CuFe3Pd2 (10-10) (space group P6/mmm, #191); ML-r2SCAN; surface energy per unit area: 1.8 J m⁻²
LiZr2S3 (space group P31); ML-r2SCAN; plasma frequency: 2.2 eV
CdLi2O4Si (space group I-4, #82); ML-r2SCAN; ε∞: 3.0
GdNbO6Ti (space group P21/c, #14), Gd/Ti site exchange, charge: 0; ML-r2SCAN; E_f (close antisite pair): 2.4 eV
CsPb2Br5 (space group I4/mcm), (110) surface; ML-r2SCAN+rVV10; valence band maximum below the vacuum level: 6.2 eV
film of cubic ZrO2(110) on ScPdSb(100), fit 3; ML-r2SCAN+rVV10 with HSE06 band edges; VBO (ZrO2 relative to ScPdSb): -4.2 eV
B53N22Al13C12 glass (2.239 g/cm3); ML-r2SCAN (remark: a learned potential made the glass); ε(0): 11
crystalline W3Mo–a-ZrO2 interface; ML-r2SCAN (remark: a learned potential made the glass; this method failed a lab check); EWF: 4.0 eV
Sc2ZrGe (space group Immm); ML-r2SCAN; formation energy from the elements: -0.5 eV/atom
ZnTe/Zn0.75Cd0.25Se0.25Te0.75 interface (substrate: InP(001)); ML-HSE06 + spin-orbit coupling (remark: this method failed a lab check); CBO (Zn0.75Cd0.25Se0.25Te0.75 relative to ZnTe): -0.6 eV
Ca2Pd5Th2 (space group C2/m, #12); ML-r2SCAN; estimated bandgap energy: 0.0 eV
SnO2(100) covered by bcc W(110), fit 2; ML-r2SCAN+rVV10 with HSE06 band edges (remark: this method failed a lab check); Schottky barrier to the conduction band: -0.5 eV
Mg(GaH4)2 (space group P42nm); ML-HSE06; ε∞: 3.1
Ge/MgS1−xSex (x = 0.5625) interface (substrate: ZnSe(001)); ML-HSE06 + spin-orbit coupling (remark: this method failed a lab check); VBO (Ge relative to MgS0.4375Se0.5625): 2.4 eV
Ge0.875Sn0.125/Si0.59375Ge0.40625 on Si0.25Ge0.75(001); ML-HSE06 + spin-orbit coupling (remark: this method failed a lab check); VBO (Ge0.875Sn0.125 relative to Si0.59375Ge0.40625): 0.7 eV
Tl3CrF6 (space group R-3), (01-12) surface; ML-r2SCAN; valence band maximum below the vacuum level: 5.3 eV